Estimated by a model fitted to DFT

fluorite-type NiSi2 (110) deposited on orthorhombic GdAlO3 (001) by estimated r2SCAN+rVV10 (remark: this method failed a lab check: work of separation) → work of separation 1.2 J/m²
α-Ti3SiC2 (0001) deposited on trigonal TiTe2 (0001) by estimated r2SCAN+rVV10 → work of separation 2.35 J/m²
L12 NbRh3 (100) deposited on cubic ZrC (100) by estimated r2SCAN+rVV10 → work of separation 3.19 J/m²
tetragonal MnF2 (100) deposited on SiO2 (001) (P41212) by estimated r2SCAN+rVV10 → work of separation 1.55 J/m²
cubic SrTe (100) deposited on tetragonal PtS (001) by estimated r2SCAN+rVV10 → work of separation 0.42 J/m²
tetragonal RbAlF4 (001) deposited on orthorhombic MgTi2O5 (110) by estimated r2SCAN+rVV10 → work of separation 0.26 J/m²
hexagonal Sr (0001) deposited on orthorhombic Rb2S3 (110) by estimated r2SCAN+rVV10 (remark: this method failed a lab check: work of separation) → work of separation 1.92 J/m²
rhombohedral PdCoO2 (01-12) deposited on zinc-blende BeTe (110) by estimated r2SCAN+rVV10 (remark: this method failed a lab check: work of separation) → work of separation 0.98 J/m²
trigonal CaCd2P2 (10-11) deposited on tetragonal MgSiAs2 (001) by estimated r2SCAN+rVV10 → work of separation 0.66 J/m²
α-Ga (001) deposited on orthorhombic IrGe (001) by estimated r2SCAN+rVV10 → work of separation 2.19 J/m²
antifluorite Be2C (111) deposited on trigonal PtS2 (0001) by estimated r2SCAN+rVV10 → work of separation 0.62 J/m²
I4/mmm Sr2TiO4(001) on Fm-3m LiI(100) by estimated r2SCAN+rVV10 → work of separation 0.37 J/m²
Td-WTe2 (001) deposited on tetragonal Ca4Sb2O (001) by estimated r2SCAN+rVV10 (remark: this method failed a lab check: work of separation) → work of separation 0.39 J/m²
Nb (110)/N-terminated tungsten carbide-type TaN (10−12) interface by estimated r2SCAN+rVV10 (remark: this method has passed no lab check, and failed one on pairs that react) → work of separation 3.85 J/m²
cubic LiCl (100) deposited on cubic TlBr (110) by estimated r2SCAN+rVV10 → work of separation 0.26 J/m²
Ga(010) on BaO-ended BaSnO3(001) (cubic perovskite structure) by estimated r2SCAN+rVV10 (remark: this method failed a lab check: a work of adhesion's change between two substrates) → work of separation 0.93 J/m²
delafossite PtCoO2 (0001) deposited on δ-Ni2Si (001) by estimated r2SCAN+rVV10 → work of separation 5.74 J/m²
Pm-3n Nb3Ge(110) on Fm-3m HfB12(110) by estimated r2SCAN+rVV10 → work of separation 5.95 J/m²
monoclinic Nb6C5 (11-1) deposited on hexagonal Be (10-11) by estimated r2SCAN+rVV10 → work of separation 3.2 J/m²
tetragonal Sr2Nb5O9 (001) deposited on B2 TbMg (110) by estimated r2SCAN+rVV10 → work of separation 1.95 J/m²
C2/m CoGe(100) on Pnma Cr3C2(001) by estimated r2SCAN+rVV10 → work of separation 3.84 J/m²
perovskite Ti3AlC (100) deposited on orthorhombic BiInO3 (010) by estimated r2SCAN+rVV10 (remark: this method failed a lab check: work of separation) → work of separation 3.25 J/m²
B2 TiRe (110) deposited on cubic TiIr3 (110) by estimated r2SCAN+rVV10 → work of separation 5.8 J/m²
hexagonal CuS (0001) deposited on body-centered tetragonal In (101) by estimated r2SCAN+rVV10 → work of separation 1.07 J/m²